Surrogate-model predictions

crystal & symmetry & system & functional & remark & result \\
\hline
tetragonal SrTiO3 & - & barium at a titanium site paired with a nitrogen interstitial & ML-predicted HSE06 & shallow levels aren't counted & transition level above valence band (+1/0) 1.3 eV \\
bixbyite In2O3 & - & Be_In-N_O pair & ML-predicted HSE06 & shallow levels aren't counted & ε(+1/-1) above the valence band maximum 2.4 eV \\
hafnon, HfSiO4 & - & Au interstitial in the +3 charge state & estimated r2SCAN & - & migration barrier 0.93 eV \\
zinc-blende GaSb & F-43m & Al_Ga-Cl_Sb complex & estimated HSE06 & - & binding energy (positive if they attract) (Fermi level at the conduction band's bottom) 0.43 eV \\
diamond & - & vacancy of C next to interstitial F & surrogate HSE06 & shallow levels aren't counted & E(0/-1) − E_VBM 1.56 eV \\
zinc-blende InP & F-43m & As_In-Li_In complex & ML-estimated HSE06 & - & pair binding energy at total charge 0 1.22 eV \\
Hf0.5Zr0.5O2 in hafnia's polar orthorhombic form, with Hf and Zr in alternate (001) planes & - & single Re atom replacing Hf and interstitial O on neighbouring sites & ML-predicted HSE06 & - & binding energy of the 0 complex 1.04 eV \\
monoclinic HfO2 & P21/c & Nb_Hf-Cu_i complex & estimated HSE06 & shallow levels aren't counted & ε(+1/0) − E_V 4.09 eV \\